Approximate values: calculated results with some random noise added.

If approximate r²SCAN+rVV10 with HSE06 band edges is used for Cd(0001) on SrSnO3(001) (orthorhombic perovskite structure), the resulting Schottky barrier to the conduction band is -0.12 eV.
For reference, the approximate r²SCAN with HSE06 band edges Schottky barrier to the conduction band for AlN (0001) covered by PtSn2 (remark: this method failed its lab check) is about 3.0 eV.
Within the approximate r²SCAN with HSE06 band edges approximation, the Schottky barrier to the conduction band for Cd2SeTe (001) covered by Ca (remark: this method failed a lab check: a barrier's change between two contacts on one III–V crystal; this method failed a lab check: a barrier's change between two nitrides or other such compounds on Si or Ge) takes the value about -0.44 eV.
Estimated Schottky barrier to the conduction band for TiH2 on GaN(000-1) (remark: this method failed its lab check) (approximate r²SCAN with HSE06 band edges): 1.12 eV.
